Learned estimates of DFT results for possibly hypothetical materials (not calculations):

crystalline LaVC₂ deposited on a-HfO₂ was studied in ML-DFT-r2SCAN (remark: a learned potential made the glass), where its unrelaxed work of separation equals 2.7 J/m².
Within ML-r2SCAN with HSE06's shift, amorphous Si45B34P21 oxide (remark: a learned potential made the glass; this method failed a lab check) is found to have an estimated Tauc gap of 7.9 eV.
Within ML-DFT-r2SCAN, the (111̄) surface plane of lanthanum cobaltate (LaCoO₃) in C2/c is found to have an ionization potential of 4.9 eV.
amorphous C73P27 oxynitride with 73% N was studied in ML-DFT-r2SCAN (remark: a learned potential made the glass), where its static dielectric constant equals 7.2.
Within ML-r2SCAN+rVV10, monolayer α-In2Se3 (tetrahedral In down) on Ni(111) is found to have a unrelaxed work of separation of 1.3 J/m².
Geᵢ in Ge₂O₈PdTi in I4₁md was studied in ML-DD-RSH-CAM (remark: further charges may be stable), where its transition level above valence band (+1/0) equals 2.9 eV.
a Na(110) coating on wurtzite-structured GaN(101̄0) was studied in ML-r2SCAN+rVV10 with HSE06 band edges, where its electron barrier equals 1.0 eV.
the LaFeO₃(100)/Ba₂MgWO₆(110) interface was studied in ML-r2SCAN+rVV10 (remark: this method failed a lab check), where its work of separation equals 1.7 J/m².
F₂₂Ga₃K₃Mo₂O₆Pb₅ in P6₃/mmc was studied in ML-DFT-r2SCAN, where its static permittivity equals 18.
Within ML-r2SCAN+rVV10, the Ca₂Ge(001)/As₂SO₆(001) interface (remark: this method failed a lab check) is found to have a work of separation of 1.5 J/m².
Mg_Sr in strontium magnesium diphosphate (SrMgP₂O₇) in P1̄ was studied in ML-r2SCAN with HSE06 band edges (remark: further charges may be stable), where its transition level above valence band (+1/0) equals 1.2 eV.
Within an ML model of the study of a defect (r2SCAN+rVV10, against HSE06's band edges), Hᵢ in Br₂₅NaTc₁₂ in P1̄ (remark: further charges may be stable) is found to have a defect's formation energy in mid-gap, under the growth that favours it of 1.1 eV.